Surrogate-model predictions for real and hypothetical materials (not simulated directly):

- Hf3Zr3Si4Te12 (C2/m): ML-r2SCAN+rVV10 ρ0λ along the best axis 30.2 ×10⁻¹⁶ Ω m²
- YFe4Si (Cmmm): ML-r2SCAN ρ0λ along the best axis 15.5 ×10⁻¹⁶ Ω m²
- Re5Cr6Mn (Cmmm): ML-r2SCAN ρ0λ along the best axis 11.6 ×10⁻¹⁶ Ω m²
- Y8PtGa2 (C2/m): ML-r2SCAN ρ0λ along the best axis 29.1 ×10⁻¹⁶ Ω m²